Output of a DFT surrogate for materials that may not exist (not simulated directly).

compound; symmetry; system; functional; remark; result
CuSnIrS4; Imma; -; ML-r2SCAN; without LO-TO splitting; top zone-centre optical mode 389 cm^-1
AlSiP3; Pnma; O on P's site, in the growth that favours it most; ML-r2SCAN with HSE06 band edges; further charges may be stable; formation energy (EF = Eg/2) 2.2 eV
SnTe (111) (Fm-3m) grown on V2O5 (001) (P21/m); -; -; ML-r2SCAN+rVV10; this method failed a lab check; work of separation 0.7 J/m^2
VTaSi; P4/nmm; -; ML-r2SCAN; -; K0 208 GPa
Co2B (101) (I4/mcm) grown on LuVO4 (110) (I41/amd), fit 2; -; -; ML-r2SCAN+rVV10; this method failed a lab check; work of separation 1.4 J/m^2
CaFe2Al8Si2 (130); Cmcm; -; ML-r2SCAN; -; WF 4.1 eV
Hf; P63/mmc; dilute-limit Rh incorporation; ML-r2SCAN; -; solution energy relative to the elemental solute -0.2 eV
Sn (101) (I41/amd) grown on SrAu2O4 (100) (I41/a); -; -; ML-r2SCAN+rVV10; this method failed a lab check; work of separation 2.9 J/m^2
Mg2OSe; Pmmn; -; ML-r2SCAN; -; hole eff. mass 0.8 m_e
Ca2SiO4; Pnma; vacancy-mediated calcium self-diffusion, ion charge: 2, path: the easiest; ML-HSE06 on a learned potential's paths; -; activation energy for migration 0.9 eV
Ta2WSn; P4/nmm; -; ML-r2SCAN; without LO-TO splitting; top zone-centre optical mode 223 cm^-1
interface between CaPt and HfO2, with 7 interfacial O atoms per nm²; -; -; ML-r2SCAN; "a learned potential made the glass; this method failed a lab check"; effective work function (EWF) 4.1 eV